Surrogate-model predictions

zinc-blende AlAs (F-43m), migration of the La$_\text{Al}$–Va$_\text{Al}$ pair, charge state -3 by ML-estimated hybrid DFT (HSE06) => migration barrier 2.37 eV
4H-SiC, defect pair of Sn incorporated on the C sublattice and Ga incorporated on the Si sublattice by surrogate hybrid DFT (HSE06) => E$_{bind}$ (Ga$_\text{Si}$ (q = -1) + Sn$_\text{C}$ (q = +1) ⇌ (Ga$_\text{Si}$–Sn$_\text{C}$) (q = 0), > 0 is attractive) 0.8 eV
cuprite Cu$_{2}$O (Pn-3m), Ta$_\text{i}$ migration, charge state +5 by ML-estimated DFT (r2SCAN) => migration barrier 1.27 eV
InGaZnO4 (P2/m), Be on In's site next to La on Zn's site, an ordered alloy by surrogate hybrid DFT (HSE06) => E$_{bind}$ (Be$_\text{In}$ (q = +1) + La$_\text{Zn}$ (q = +1) ⇌ (Be$_\text{In}$–La$_\text{Zn}$) (q = +2), > 0 is attractive) 0.37 eV
wurtzite GaN (P63mc), Mn on Ga's site next to Mn on Ga's site by estimated hybrid DFT (HSE06) (remark: shallow levels aren't counted) => E(0/−1) - E$_{VBM}$ 1.69 eV
ZrO2 (P42/nmc), Cr migration by the interstitial mechanism, tetragonal, charge +2 by estimated DFT (r2SCAN) => migration barrier 2.25 eV
C (Fd-3m), N on C's site next to interstitial Cl by surrogate hybrid DFT (HSE06) (remark: shallow levels aren't counted) => E(+2/+1) - E$_{VBM}$ 0.64 eV
beta-Ga$_{2}$O$_{3}$, defect pair of Mo incorporated on the Ga sublattice and In incorporated on the Ga sublattice by ML-hybrid DFT (HSE06) => E$_{bind}$ (In$_\text{Ga}$ (q = 0) + Mo$_\text{Ga}$ (q = 0) ⇌ (In$_\text{Ga}$–Mo$_\text{Ga}$) (q = 0), > 0 is attractive) 0 eV
zinc-blende ZnTe (F-43m), As$_\text{i}$ migration, charge state +1 by surrogate DFT (r2SCAN) => migration barrier 0.38 eV
diamond cubic Si (Fd-3m), interstitial Co next to interstitial N by estimated hybrid DFT (HSE06) (remark: shallow levels aren't counted) => E(+1/0) - E$_{VBM}$ 0.19 eV
zinc-blende InP (F-43m), Al$_\text{i}$ migration, charge state +1 by surrogate DFT (r2SCAN) => migration barrier 1.2 eV
corundum Al$_{2}$O$_{3}$ (R-3c), Mn$_\text{i}$ migration, charge state +2 by ML-predicted DFT (r2SCAN) => migration barrier 3.51 eV
zircon-type ZrSiO$_{4}$, defect pair of a Zr antisite on the O site and B incorporated on the Zr sublattice by estimated hybrid DFT (HSE06) (remark: shallow levels aren't counted) => E(−2/−3) - E$_{VBM}$ 5.98 eV
monoclinic HfO$_{2}$, defect pair of Lu incorporated on the Hf sublattice and Li incorporated on the Hf sublattice by ML-hybrid DFT (HSE06) => E$_{bind}$ (neutral pair from neutral constituents, > 0 is attractive) 1.09 eV
w-AlN, defect pair of interstitial Cr and Mn incorporated on the Al sublattice by estimated hybrid DFT (HSE06) => E$_{bind}$ (neutral pair from neutral constituents, > 0 is attractive) 3.12 eV
HfZrO4 (Pc), Mg on Hf's site next to Mg on Zr's site, an ordered alloy by surrogate hybrid DFT (HSE06) (remark: shallow levels aren't counted) => E(+1/0) - E$_{VBM}$ 0.64 eV
argutite (GeO$_{2}$), defect pair of Hf incorporated on the Ge sublattice and Ba incorporated on the Ge sublattice by ML-estimated hybrid DFT (HSE06) => E$_{bind}$ (Ba$_\text{Ge}$ (q = -2) + Hf$_\text{Ge}$ (q = 0) ⇌ (Ba$_\text{Ge}$–Hf$_\text{Ge}$) (q = -2), > 0 is attractive) 0.21 eV
2H-MoS2 (P63/mmc), Ga on S's site next to interstitial H by surrogate hybrid DFT (HSE06) => E$_{bind}$ (E$_{F}$ at the CBM, > 0 is attractive) 0.55 eV
alpha-BeO, defect pair of Sr incorporated on the Be sublattice and N incorporated on the O sublattice by surrogate hybrid DFT (HSE06) => E$_{bind}$ (N$_\text{O}$ (q = +1) + Sr$_\text{Be}$ (q = +1) ⇌ (N$_\text{O}$–Sr$_\text{Be}$) (q = +2), > 0 is attractive) 1.69 eV
rock-salt MgO, defect pair of a vacant Mg site and In incorporated on the Mg sublattice by surrogate hybrid DFT (HSE06) => E$_{bind}$ (neutral pair from neutral constituents, > 0 is attractive) 5.93 eV
2H-WSe$_{2}$ (P6$_{3}$/mmc), defect pair of Sr incorporated on the W sublattice and P incorporated on the Se sublattice by ML-predicted hybrid DFT (HSE06) => E$_{bind}$ (P$_\text{Se}$ (q = 0) + Sr$_\text{W}$ (q = +1) ⇌ (P$_\text{Se}$–Sr$_\text{W}$) (q = +1), > 0 is attractive) 0.96 eV
wurtzite ZnO (P63mc), C on O's site next to Lu on Zn's site by ML-hybrid DFT (HSE06) => E$_{bind}$ (C$_\text{O}$ (q = +1) + Lu$_\text{Zn}$ (q = +1) ⇌ (C$_\text{O}$–Lu$_\text{Zn}$) (q = +2), > 0 is attractive) -0.11 eV
bixbyite In$_{2}$O$_{3}$ (Ia-3), defect pair of a vacant In site and Li incorporated on the In sublattice by surrogate hybrid DFT (HSE06) (remark: shallow levels aren't counted) => E(+1/0) - E$_{VBM}$ 0.87 eV
zinc-blende GaSb (F-43m), Pt$_\text{i}$ migration, charge state 0 by ML-estimated hybrid DFT (HSE06) => migration barrier 0.51 eV
alpha-quartz SiO2 (P3221), Be on Si's site next to interstitial Na by surrogate hybrid DFT (HSE06) (remark: shallow levels aren't counted) => E(0/−1) - E$_{VBM}$ 1.95 eV
TiO2 (P42/mnm), Ca migration by the vacancy mechanism, rutile, on Ti's site, paired with a vacancy of Ti, charge -6 by ML-estimated DFT (r2SCAN) => migration barrier 1.9 eV
ZnS (F-43m), W migration by the interstitial mechanism, zinc-blende, charge +1 by surrogate DFT (r2SCAN) => migration barrier 1.04 eV
cubic BN, defect pair of a vacant B site and Ta incorporated on the B sublattice by surrogate hybrid DFT (HSE06) => E$_{bind}$ (Ta$_\text{B}$ (q = +1) + Va$_\text{B}$ (q = -3) ⇌ (Ta$_\text{B}$–Va$_\text{B}$) (q = -2), > 0 is attractive) 3.67 eV
2H-WS$_{2}$ (P6$_{3}$/mmc), defect pair of Te incorporated on the S sublattice and Li incorporated on the W sublattice by estimated hybrid DFT (HSE06) => E$_{bind}$ (Li$_\text{W}$ (q = 0) + Te$_\text{S}$ (q = 0) ⇌ (Li$_\text{W}$–Te$_\text{S}$) (q = 0), > 0 is attractive) 0.99 eV
CdTe (F-43m), Co migration by the interstitial mechanism, zinc-blende, charge 0 by surrogate DFT (r2SCAN) => migration barrier 0.36 eV
β-Si$_{3}$N$_{4}$, defect pair of Zr incorporated on the Si sublattice and La incorporated on the Si sublattice by ML-estimated hybrid DFT (HSE06) (remark: shallow levels aren't counted) => E(0/−1) - E$_{VBM}$ 1.36 eV
A-La$_{2}$O$_{3}$, defect pair of an O interstitial and interstitial K by ML-hybrid DFT (HSE06) => E$_{bind}$ (K$_\text{i}$ (q = +1) + O$_\text{i}$ (q = +1) ⇌ (K$_\text{i}$–O$_\text{i}$) (q = +2), > 0 is attractive) 0 eV